These calculated values have been blurred a little, so none is exact

{"formula": "bixbyite Y2O3", "case": "nitrogen hopping between interstitial positions, -3 charge state", "xc": "approximate hybrid DFT (HSE06)", "remark": "In r2SCAN a form with the displaced host atom further from the guest, or the host further rearranged, lies up to 0.3 eV below the lowest compact form", "ΔE_m for 3D migration [eV]": 1.93}
{"formula": "hafnon (HfSiO4)", "case": "vacancy–hydrogen defect pair (Vac_Si–H_i)", "xc": "approximate hybrid DFT (HSE06)", "remark": "the host may rearrange around v_Si–H_i(0)", "transition level (0/3-) above E_v [eV]": 2.42}
{"formula": "monoclinic HfO2", "case": "ruthenium hopping between interstitial positions, +1 charge state, unpaired electrons: 1", "xc": "approximate DFT (r2SCAN)", "barrier to migration along the (1 0 0) plane [eV]": 3.17}
{"formula": "MgO", "sg": "Fm-3m", "case": "Li migration by the interstitial mechanism, rock-salt, charge +1", "xc": "approximate DFT (r2SCAN)", "ΔE_m for 3D migration [eV]": 1.5}
{"formula": "wurtzite GaN", "sg": "P63mc", "case": "Be on Ga's site next to Sc on Ga's site", "xc": "approximate hybrid DFT (HSE06)", "pair binding energy (> 0 is attractive) for neutral pair from neutral constituents [eV]": -0.26}
{"formula": "hexagonal BN", "case": "carbon–carbon defect pair (CB–CN)", "xc": "approximate hybrid DFT (HSE06)", "pair binding energy (> 0 is attractive) for C_B^{1+} + C_N^{0} → (C_B–C_N)^{1+} [eV]": 0.93}
{"formula": "zinc-blende ZnTe", "case": "aluminum–chlorine defect pair (AlZn–ClTe)", "xc": "approximate hybrid DFT (HSE06)", "remark": "the host may rearrange around Al_Zn–Cl_Te(0); Al_Zn–Cl_Te can rearrange into a lower defect", "transition level (2+/0) above E_v [eV]": 1.01}
{"formula": "α-Al2O3", "sg": "R-3c", "case": "C on Al's site next to F on O's site", "xc": "approximate hybrid DFT (HSE06)", "remark": "C_Al–F_O can rearrange into a lower defect", "donor level (1+/0) above E_v [eV]": 4.6}
{"formula": "HfZrO4", "sg": "Pc", "case": "C on O's site next to F on O's site, an ordered alloy", "xc": "approximate hybrid DFT (HSE06)", "pair binding energy (> 0 is attractive) for C_O^{2-} + F_O^{0} → (C_O–F_O)^{2-} [eV]": 0.32}
{"formula": "diamond-cubic C", "case": "nitrogen–vacancy pair moving on the carbon sublattice, -1 charge state, unpaired electrons: 2", "xc": "approximate DFT (r2SCAN)", "remark": "If the spin changes on the way, to 0 unpaired electrons, the barrier in r2SCAN could be as low as 5.76 eV; If the spin changes on the way, to 0 unpaired electrons, the barrier in HSE06 could be as low as 6.05 eV, or lower if opposite spins part", "ΔE_m for 3D migration [eV]": 6.42}
{"formula": "hexagonal La2O3", "sg": "No. 164", "case": "hafnium–yttrium defect pair (HfLa–YLa)", "xc": "approximate hybrid DFT (HSE06)", "donor level (1+/0) above E_v [eV]": 4.72}
{"formula": "α-quartz SiO2", "sg": "No. 154", "case": "fluorine–nitrogen defect pair (FO–NO)", "xc": "approximate hybrid DFT (HSE06)", "remark": "F_O–N_O(0) has rearranged away from the named sites", "transition level (0/2-) above E_v [eV]": 7.24}
{"formula": "2H-AlN", "case": "beryllium–zirconium defect pair (BeAl–ZrAl)", "xc": "approximate hybrid DFT (HSE06)", "pair binding energy (> 0 is attractive) for Be_Al^{1-} + Zr_Al^{1+} → (Be_Al–Zr_Al)^{0} [eV]": 0.81}
{"formula": "diamond-cubic Ge", "sg": "Fd-3m", "case": "C on Ge's site next to C on Ge's site", "xc": "approximate hybrid DFT (HSE06)", "acceptor level (0/1-) below E_c [eV]": 0.34}
{"formula": "4H-SiC", "sg": "No. 186", "case": "antisite carbon on the silicon sublattice adjacent to vanadium on the silicon site", "xc": "approximate hybrid DFT (HSE06)", "pair binding energy (> 0 is attractive) for C_Si^{0} + vanadium_Si^{0} → (C_Si–vanadium_Si)^{0} [eV]": 0.2}
{"formula": "c-Si", "case": "boron–sodium defect pair (B_Si–Na_i)", "xc": "approximate hybrid DFT (HSE06)", "pair binding energy (> 0 is attractive) for B_Si^{1-} + Na_i^{1+} → (B_Si–Na_i)^{0} [eV]": 0.5}